- Bi3S4 in bilayer form: ML-r2SCAN+rVV10 (remark: this method failed a lab check) W_sep 0.317 J m-2
- bilayer Cu2WS4: ML-r2SCAN+rVV10 (remark: this method failed a lab check) W_sep 0.274 J m-2